These calculated values have been blurred a little, so none is exact.

The value we adopt for the approximate HSE06 hybrid DFT metastable (-/0) defect level above the top of the valence band of Na on Sr's site next to Sc on Ti's site in tetragonal SrTiO3 (I4/mcm) (remark: sensitive to the host's soft mode; the perfect host can distort, which the reference lacks; the host may rearrange around Na_Sr–Sc_Ti(0)) is about 0.98 eV.
For the VBO (CsS − Si) of Immm CsS(010) on Fd-3m Si(111), approximate r2SCAN+rVV10 with HSE06 band edges yields about -0.9 eV.
Note that the approximate HSE06 hybrid DFT E_seg (from bulk Ge) for the O interstitial at the interface between Si0.5Ge0.5 and the Ge(001) substrate (1.55×10¹⁴ per cm²) (remark: the alloy is an ordered stand-in) is about -1.87 eV.
For the PdS2/MoSeS vdW heterojunction, the CBO (PdS2 − MoSeS) expected from approximate r2SCAN+rVV10 with HSE06 band edges is 0.5 eV.
Q: What is the approximate r2SCAN meta-GGA solute-vacancy binding energy (positive = attractive) for the nickel–vacancy pair moving on the ruthenium sublattice in Ru? A: 0.2 eV.
Property: binding energy for neutral pair from neutral constituents (energy released on pairing); system: Hf on Y's site next to a vacancy of O in cubic Y2O3 (Ia-3); approximate HSE06 hybrid DFT value: 0.58 eV.
Going by approximate PBE0, the binding energy for C(O)^2+ + Ta(Hf)^+ → (C(O)–Ta(Hf))^3+ (energy released on pairing) for the carbon–tantalum complex (C(O)–Ta(Hf)) in monoclinic HfO2 should be about 0.5 eV.
The approximate r2SCAN+rVV10 value of the separation work for a Na2Se(111)/Ag3PSe4(010) stack is 0.4 J/m2.
In this work, the ΔE_seg (deepest site) for As in Cu at 800 K at the approximate r2SCAN meta-GGA level is -0.47 eV.
In this work, the binding energy for neutral pair from neutral constituents (energy released on pairing) for the nitrogen–tungsten complex (N(S)–W(Mo)) in molybdenite (MoS2) (P63/mmc, #194) at the approximate HSE06 hybrid DFT level is about 0.27 eV.
Our approximate r2SCAN meta-GGA estimate of the impurity segregation energy (interface minus bulk In0.5Ga0.5As) for selenium substituted for arsenic or phosphorus at the interface between In0.5Ga0.5As and the InP(001) substrate (1.43×10¹⁴ per cm²) is about 0.0 eV.
Estimated CBO (MoS2 − WSi2N4) for the MoS2/WSi2N4 vdW heterojunction (approximate r2SCAN+rVV10 with HSE06 band edges): about -1.49 eV.
According to approximate HSE06 hybrid DFT, the barrier to long-range migration in three dimensions for Sn migration by the interstitial mechanism in SiGe (F-43m, ordered zinc-blende, charge +2) (remark: In r2SCAN, at the highest saddle, a mostly empty level lies below the host's valence edge, so the defect may not quite hold this charge there; At the highest saddle the closed shell isn't the lowest electronic state) equals 2.18 eV.
With approximate HSE06 hybrid DFT, the binding energy for neutral pair from neutral constituents (energy released on pairing) for Ag on Zn's site next to In on Zn's site in wurtzite ZnO (P63mc) is 1.91 eV.
Density functional theory with approximate r2SCAN+rVV10 with HSE06 band edges puts the Schottky barrier Φn for a film of Co2MnSi(110) on Sr3SiO(100) (remark: this method failed a lab check: a barrier's change between two metals on one substrate) at 0.39 eV.
With exchange and correlation described by approximate HSE06 hybrid DFT, the E_seg (from bulk Si) for lead substituted for germanium or silicon at the interface of Si0.75Ge0.25 grown on Si(110) (1.19×10¹⁴ per cm²) (remark: the alloy is an ordered stand-in) is about 0.1 eV.
